At the ML-r²SCAN+rVV10 level, cubic TbNiSb(110) with a cubic ruthenium aluminide (111) overlayer, lattice match 3 shows an interfacial dipole energy of 0.91 eV. At the ML-r²SCAN+rVV10 level, P3121 Se(10-10) on R-3c NdAlO3(11-20) shows an interfacial dipole energy of -0.32 eV. According to ML-r²SCAN+rVV10, orthorhombic Y3GaO6(110) with a cubic aluminum(100) overlayer has an interfacial dipole energy of 2.03 eV. According to ML-r²SCAN+rVV10, Fm-3m ScSb(100) on I4/mmm Ba2SnO4(001) has an interfacial dipole energy of 2.92 eV.